Approximate values: calculated results with some random noise added.

For the junction between In$_{0.25}$Al$_{0.0625}$Ga$_{0.6875}$Sb and Ga$_{0.875}$Al$_{0.125}$Sb, pseudomorphic on AlAs$_{0.3125}$Sb$_{0.6875}$(001), approximate HSE06 + SOC gives the electron barrier from the first layer into the second as about 0.30 eV.
Note that the approximate DFT-r2SCAN migration barrier (in all three dimensions) for vanadium migration by the vacancy mechanism in TiN (Fm-3m, rock-salt, on Ti's site, paired with a vacancy of Ti) is 3.6 eV.
The approximate DFT-HSE06 functional places the binding energy (positive if they attract) (between neutral defects) for the C-H pair ($\mathrm{C_{N}}$–$\mathrm{H_{i}}$) in hexagonal BN at 3.9 eV.
With approximate r2SCAN+rVV10 with HSE06 band edges, the electron barrier from the lower sheet into the upper for the 2D heterostructure CaFI/MoSe$_2$ is about 2.05 eV.
For a system consisting of MgGeAs$_2$(100) (I$\bar{4}$2d) covered by InGa$_3$N$_4$(010) (Cm) [wurtzite (11-20)], the approximate r2SCAN+rVV10 with HSE06 band edges valence offset (film less substrate) is about -0.80 eV.
The approximate r2SCAN+rVV10 with HSE06 band edges functional places the electron barrier for monolayer ZrSe$_3$/TiN(100) (remark: the sheet didn't stay whole; this method failed a lab check: a barrier's change between two contacts, against spectra) at 0.25 eV.
Question: For Si migration by the interstitial mechanism in C (Fd-3m, diamond-cubic, charge 0, unpaired electrons: 2) (remark: If the spin changes on the way, to 0 unpaired electrons, the barrier in r2SCAN could be as low as 4.75 eV; If the spin changes on the way, to 0 unpaired electrons, the barrier in HSE06 could be as low as 4.83 eV, or lower if opposite spins part), what is the migration barrier (in all three dimensions) in approximate DFT-HSE06? Answer: 6.6 eV.
The table lists the approximate DFT-r2SCAN free energy of segregation to grain boundaries for the Ru host with Rh solute at T = 900 K as -0.18 eV.
The table lists the approximate r2SCAN+rVV10 with HSE06 band edges hole barrier for monolayer ZrS$_2$/VTe$_2$ (remark: this method failed a lab check: a barrier's change between two contacts, against spectra) as 1.62 eV.
If approximate DFT-r2SCAN is used for interstitial Au ($\mathrm{Au_{i}}$) diffusion in CaF$_2$ (Fm$\bar{3}$m, #225, fluorite-type, 1- charge state) (remark: In r2SCAN a form with the displaced host atom further from the guest, or the host further rearranged, lies up to 0.6 eV below the lowest compact form; The lowest form's or the saddle's largest moves, in the smaller cell and then in HSE06, add up to over 0.8 Å, so HSE06's value is less sure), the resulting upper bound on the migration barrier (in all three dimensions) is 0.29 eV.
We consider boron substituted for germanium or silicon at the interface of Si$_{0.5}$Ge$_{0.5}$ grown on Si(110) (2D concentration of 1.19×10¹⁴ atoms per cm²) (remark: the alloy is an ordered stand-in), for which the approximate DFT-r2SCAN segregation energy (from the interior of Si0.5Ge0.5) is about 0.01 eV.
Property: valence offset (film less substrate); system: NdOBr(001) (P4/nmm) covered by AlSb(100) (F$\bar{4}$3m) (remark: 4f levels left out); approximate r2SCAN+rVV10 with HSE06 band edges value: 2.7 eV.
For LuNiSb(100) (F$\bar{4}$3m) covered by ZnGa$_2$Te$_4$(100) (I$\bar{4}$), approximate r2SCAN+rVV10 with HSE06 band edges gives the conduction offset (film less substrate) as 0.3 eV.
What does approximate DFT-r2SCAN give for the metastable transition level above valence band (+6/+5) of the C-vacancy pair (CO–VO) in monoclinic Ga$_2$O$_3$ (remark: C_O–v_O(+6) may not be converged; the host may rearrange around C_O–v_O(+6))? about 0.73 eV.
If approximate DFT-HSE06 is used for C on O's site next to F on O's site in α-quartz SiO2 (P3221) (remark: the host may rearrange around C_O–F_O(+3); C_O–F_O(+3) may not be converged; C_O–F_O(+1) has rearranged away from the named sites), the resulting transition level below conduction band (+3/+1) is 6.93 eV.
For the C-N pair (CO–NO) in HfZrO$_4$ (Pc, #7, ordered mixed crystal) (remark: a level of C_O–N_O may be missing), we find the approximate DFT-r2SCAN lowest energy found relative to the nearest pair (charge -3, 3.54 Å apart) to be 0.00 eV.
Entry for the Zn-vacancy pair (ZnGa–VAs) in zinc-blende GaAs (F$\bar{4}$3m, #216) (remark: the host may rearrange around Zn_Ga–v_As(-2)): approximate DFT-HSE06 metastable transition level above valence band (-1/-2) = 0.55 eV.
As for the 2D heterostructure HfS$_2$/ZrS$_3$ (remark: this method failed a lab check: barrier for holes), the hole barrier from the lower sheet into the upper with approximate r2SCAN+rVV10 with HSE06 band edges comes out at 0.25 eV.
